Surrogate-model predictions.

Task: estimate the ML-r2SCAN+rVV10 result for amorphous As₃₃S₃₁Te₃₆ (remark: a learned potential made the glass).
Answer: modulus of elasticity 17.5 GPa

Q: What does ML-r2SCAN and r2SCAN+rVV10 give for Cu2 Ge1 S4 Zn1 (I-4)?
A: The low-frequency dielectric constant is 10.1.

Task: estimate the ML-r²SCAN result for ordered Rb₀.₈₇₅Na₀.₁₂₅Co (Pa-3).
Answer: electron band mass 1.17 m_0

Q: What does ML-r2SCAN with HSE06 band edges give for a Hf₃Ge₂/AlSb(001) Schottky contact (remark: this method failed a lab check)?
A: The electron Schottky barrier is 1.00 eV.

Q: What does ML-r2SCAN+rVV10 give for a V(110) coating on Mo-terminated Mo₃Si(001) (remark: this method failed a lab check)?
A: The work of separation is 4.76 J m⁻².

Q: What does ML-r2SCAN+rVV10 give for CaAlAsSe (R3m)?
A: The incompressibility is 56 GPa.

Task: estimate the ML-HSE result for the (10-14) surface plane of Ca3 Mg5 S8 (R-3m) (from the bulk band edges).
Answer: valence band maximum below the vacuum level 5.56 eV

Task: estimate the ML-HSE06+SOC result for the interface of GaSb₀.₈₇₅As₀.₁₂₅ with Al₀.₀₆₂₅Ga₀.₉₃₇₅As₀.₇₅Sb₀.₂₅ on a (001) AlP substrate (remark: this method failed a lab check).
Answer: VBO (GaAs₀.₁₂₅Sb₀.₈₇₅ − Al₀.₀₆₂₅Ga₀.₉₃₇₅As₀.₇₅Sb₀.₂₅) 0.72 eV